compound  functional  GB segregation free energy [eV]
platinum containing dissolved carbon at 900 kelvin  ML-r2SCAN  -0.31
copper containing dissolved tin at 450 kelvin  ML-r2SCAN  -0.63
molybdenum containing dissolved cobalt at 800 kelvin  ML-r2SCAN  -1.03
copper containing dissolved fluorine at 500 kelvin  ML-r2SCAN  -0.97
P in Ru at 750 K  ML-r2SCAN  -1.40
aluminum containing dissolved thallium at 750 kelvin  ML-r2SCAN  -0.74
copper containing dissolved titanium at 700 kelvin  ML-r2SCAN  -0.43
As in Al at 650 K  ML-r2SCAN  -0.48
silver containing dissolved yttrium at 400 kelvin  ML-r2SCAN  -0.48
molybdenum containing dissolved nickel at 450 kelvin  ML-r2SCAN  -1.24
tantalum containing dissolved bromine at 450 kelvin  ML-r2SCAN  -1.58
titanium containing dissolved chlorine at 600 kelvin  ML-r2SCAN  -0.38